Neither calculated nor measured, every value below is a machine-learned model's estimate of what the named method would find. Some random noise has been added.

Modelling a film of Cu(111) on NiGe(011) (MnP structure) with a sheet density of 1.3e15 F atoms per cm² at the interface (remark: this method has passed no lab check, and failed one on pairs that react) with ML-r2SCAN+rVV10, one finds that the relaxed work of separation (cost per unit area of detaching the film, with the impurity on the more favourable face) is 1.2 J/m2.
The impurity-modified work of separation obtained with ML-r2SCAN+rVV10 for an interface holding C at a dose of 3.7e14 cm^-2 between Au(001) and WO3(001) (monoclinic tungsten trioxide structure) (remark: this method failed a lab check: a work of adhesion's change between two substrates) is about 0.6 J/m2.
If you need the interfacial segregation energy (energy at the preferred interface site, taking the semiconductor interior as zero) for the amorphous Zr0.7La0.3O1.85/Si(001) interface with a single Hf interstitial (remark: an idealized interface; a learned potential made the glass), ML-r2SCAN gives -2.6 eV.
Using ML-HSE06, we find that the neutral-pair binding energy for O on the Ge sublattice with F substituting for Ge as its nearest neighbour in germanium is 1.55 eV.
For the interface segregation energy (referenced to the dopant inside the semiconductor, negative if the best interface site attracts it) of a single C atom replacing Si at an interface site in the RhSi (FeSi type)/Si(110) stack (remark: an idealized interface), ML-r2SCAN yields -0.07 eV.
For the minimum segregation energy (interface minus semiconductor interior, at the most favourable site) for Bi on the Si sublattice at the interface that SiGe(001) forms with NiGe (remark: an idealized interface), the ML-r2SCAN value is -1.3 eV.
